Calculated results with some random noise added

[approximate HSE06] zircon-type hafnium orthosilicate, N substituting for O neighboring Y substituting for Hf (N_{O}–Y_{Hf}): complex binding energy (> 0 is attractive) for N_{O}[+] + Y_{Hf}[−] ⇌ (N_{O}-Y_{Hf})[0] = 0.6 eV
[approximate HSE06] zincblende Si0.5Ge0.5, P substituting for Ge neighboring Sb substituting for Si (P_{Ge}–Sb_{Si}), an ordered alloy (remark: P_Ge–Sb_Si(+2) can rearrange into a lower defect): E_c − ε(2+/+) = 0.24 eV
[approximate r2SCAN] zircon-type ZrSiO4, K_{i} diffusion, singly positive: migration energy along [0 0 1] = 0.15 eV
[approximate HSE06] 4H-silicon carbide, Ge substituting for Si neighboring Mg substituting for Si (Ge_{Si}–Mg_{Si}): ε(+/0) − E_v = 0.88 eV
[approximate HSE06] wurtzite AlN in P63mc, Ca on Al's site next to interstitial H: complex binding energy (> 0 is attractive) for neutral pair from neutral constituents = 4.6 eV
[approximate HSE06] monoclinic zirconium oxide, Ca substituting for Zr neighboring interstitial H (Ca_{Zr}–H_{i}) (remark: the host may rearrange around Ca_Zr–H_i(+1); the host may rearrange around Ca_Zr(0)): complex binding energy (> 0 is attractive) for Ca_{Zr}[0] + H_{i}[+] ⇌ (Ca_{Zr}-H_{i})[+] = 0.69 eV
[approximate HSE06] silicon, S substitutional neighboring interstitial Ni (S_{Si}–Ni_{i}) (remark: S_Si–Ni_i(-1) has rearranged away from the named sites): complex binding energy (> 0 is attractive) for n-type limit, E_F = E_c = 0.42 eV
[approximate HSE06] monoclinic HfO2 in P21/c, C on O's site next to Sn on Hf's site (remark: some electrons of C_O–Sn_Hf(-4) may be the host's own): ε(2−/4−) − E_v = 5.36 eV